Note: every value here is a machine-learned estimate of the named method's result; none was calculated or measured. Some random noise has been added.

Here the complex binding energy (sum of the two neutral formation energies minus that of the neutral pair) for the 1NN complex of Bi at a site normally held by O with the Na_i defect in SnO2 (P42/mnm) is given by ML-predicted HSE06 as 0.6 eV.
The ML-predicted HSE06 value of the defect-pair binding energy for a complex of the B-on-Zn substitution and As at a site normally held by O at nearest-neighbour separation in wurtzite ZnO (remark: all defects neutral) is 1.71 eV.
Evaluating the binding energy (energy released when two neutral defects form a neutral pair) for the nearest-neighbour pair of the V_O defect and a single Ru atom replacing Si in hafnon, HfSiO4 with ML-predicted HSE06 gives 4.7 eV.
For a pair of adjacent defects in rutile GeO2 comprising As occupying one O site and Ta substituting for Ge, we find the ML-predicted HSE06 pair binding energy (energy of the isolated neutral defects minus that of the neutral pair) to be 0.7 eV.
The ML-predicted HSE06 functional places the pairing energy (isolated neutral defects minus neutral pair, positive if bound) for the V_O defect and one Ge atom in place of a host Zn atom in adjacent positions in the InGaZnO4 lattice at 0.4 eV.
Density functional theory with ML-predicted HSE06 puts the binding energy for the nearest-neighbour configuration of a single Cl atom replacing F and interstitial Li in fluorite CaF2 (remark: all defects neutral) at 0.5 eV.
